Crystal; Symmetry; System; Theory; Surface formation energy [J m-2]
SnScAsO6; No. 102; (110)-oriented surface; ML-DFT-r2SCAN; 1.1